A fitted model's guesses for materials that may not exist (not simulated directly):

amorphous GeTeSeS (atomic ratio Ge:Te:Se:S = 9:58:25:8) by ML-r2SCAN+rVV10 (remark: a learned potential made the glass) -> gravimetric density 5.1 g/cc
Bi(PF₄)₂ [C2/m] by ML-r2SCAN+U+rVV10 (remark: without LO-TO splitting) -> highest optical phonon frequency at Γ 799 cm⁻¹
zinc germanium arsenide (100) [I-42d] deposited on tantalum oxynitride (100) [P2₁/c] by ML-r2SCAN+rVV10 with HSE06 band edges -> E_v(film) - E_v(substrate) 2.6 eV
Nd₃BiN (211) [Pm-3m] by ML-r2SCAN -> work function 2.7 eV